A fitted model's guesses for materials that may not exist

BeSi3 on amorphous ZrO2 with 2 O/nm² between them was studied in ML-DFT (r2SCAN) (remark: a learned potential made the glass; this method failed a lab check), where its Φm,eff equals 3.74 eV.
La3W on amorphous Al2O3 was studied in ML-DFT (r2SCAN) (remark: a learned potential made the glass; this method failed a lab check), where its Φm,eff equals 3.38 eV.
Within ML-DFT (r2SCAN), crystalline Zr3HfN4 on a hafnium silicate substrate, interfacial oxygen 2 nm⁻² (remark: a learned potential made the glass; this method failed a lab check) is found to have a Φm,eff of 4.12 eV.
MoRh on a hafnium silicate substrate was studied in ML-DFT (r2SCAN) (remark: a learned potential made the glass; this method failed a lab check), where its Φm,eff equals 4.48 eV.
Within ML-DFT (r2SCAN), Cr3Ru on a silica substrate (remark: a learned potential made the glass; this method failed a lab check) is found to have a Φm,eff of 4.12 eV.
Zn3Ti on amorphous Al2O3 was studied in ML-DFT (r2SCAN) (remark: a learned potential made the glass; this method failed a lab check), where its Φm,eff equals 3.82 eV.
Within ML-DFT (r2SCAN), Tc3Lu on an alumina substrate (remark: a learned potential made the glass; this method failed a lab check) is found to have a Φm,eff of 3.65 eV.
Within ML-DFT (r2SCAN), largely disordered Hf3Rh on amorphous ZrO2 (remark: a learned potential made the glass; this method failed a lab check) is found to have a Φm,eff of 3.61 eV.
W3Ca on an alumina substrate was studied in ML-DFT (r2SCAN) (remark: a learned potential made the glass; this method failed a lab check), where its Φm,eff equals 3.29 eV.
largely disordered HfY on amorphous HfSiO4 was studied in ML-DFT (r2SCAN) (remark: a learned potential made the glass; this method failed a lab check), where its Φm,eff equals 3.65 eV.
Within ML-DFT (r2SCAN), crystalline AlNb on a hafnium oxide substrate, interfacial oxygen 2 nm⁻² (remark: a learned potential made the glass; this method failed a lab check) is found to have a Φm,eff of 3.83 eV.
Within ML-DFT (r2SCAN), crystalline Hf3Ru on an alumina substrate, interfacial oxygen 2 nm⁻² (remark: a learned potential made the glass; this method failed a lab check) is found to have a Φm,eff of 3.72 eV.
Within ML-DFT (r2SCAN), ReSi on amorphous Al2O3 (remark: a learned potential made the glass; this method failed a lab check) is found to have a Φm,eff of 4.12 eV.
Within ML-DFT (r2SCAN), ZnBa on a zirconia substrate (remark: a learned potential made the glass; this method failed a lab check) is found to have a Φm,eff of 3.54 eV.
Within ML-DFT (r2SCAN), largely disordered PtTl on a hafnium silicate substrate (remark: a learned potential made the glass; this method failed a lab check) is found to have a Φm,eff of 4.43 eV.
crystalline Zr3ScTa4 on a zirconia substrate, interfacial oxygen 2 nm⁻² was studied in ML-DFT (r2SCAN) (remark: a learned potential made the glass; this method failed a lab check), where its Φm,eff equals 3.63 eV.